Estimates, from a fitted model

ML-estimated band gap [eV]:
AuZnO$_{15}$Br$_5$ | 2.68
BiS$_{0.03}$Se$_{0.97}$Br (Pnma, #62) | 1.56
Fe$_2$Ti$_{0.95}$P$_{0.05}$O$_4$ | 1.42
Cl$_8$Ta$_3$ | 1.24
Cu$_{1.99}$Zn$_{1.03}$Sn$_{0.891}$Ge$_{0.099}$Se$_4$ | 1.04
AsO | 3.34
Sn$_{0.2}$Cd$_{0.8}$Te | 1.11
Nd$_2$SbAs$_3$ | 0.49
C$_{0.96}$O$_{0.04}$ | 2.15
Li$_{0.16}$Na$_{1.84}$PtI$_6$O$_{18}$ | 2.44
InTlYbNaS$_4$ | 2.09
Sm$_4$Si$_2$S$_{2.85}$B$_{0.15}$O$_7$ | 3.52
Sr$_{1.84}$Zn$_{0.16}$MoN$_3$ | 1.55
HgICl | 3.11
CsSmMo$_2$O$_8$ | 3.81
RuInCa$_2$O$_6$ | 1.54